Interstitial S (S(i)) in calcium sulfhydrate (Ca(SH)2) in Pnnm, orthorhombic (in the growth that favours it most) was studied in ML-r2SCAN+rVV10 with HSE06 band edges (remark: further charges may be stable), where its defect formation energy E^f for a mid-gap Fermi level equals 0.89 eV. Zr3Nb3Ru10B4 in Amm2 was studied in ML-r²SCAN, where its plasma energy ħω_p equals 2.55 eV. Y2ZnTiO6 in P21/c, monoclinic (at 300 K) was studied in ML-r²SCAN, where its lattice thermal conductivity without isotope scattering equals 3.9 W/(m·K). Within ML-HSE06, S on P's site in In3GaP4 in I-42m (remark: further charges may be stable) is found to have a donor level (0/+1) above Ev of 1.64 eV. tetragonal Ti5Si4(100) on a cubic InSb(110) substrate was studied in ML-r2SCAN+rVV10 with HSE06 band edges (remark: this method failed a lab check), where its electron barrier height equals -0.12 eV. Within ML-r²SCAN, a dilute Ba impurity in aluminium (Al) in Fm-3m, cubic is found to have a solution energy referenced to the solute's elemental chemical potential of 3.25 eV. SnHf2S6 in P-31m, trigonal was studied in ML-r²SCAN, where its E_f equals -1.31 eV atom⁻¹. The (21-31) surface of Y2Fe7B3 in P6/mmm was studied in ML-r²SCAN, where its workfunction equals 3.70 eV.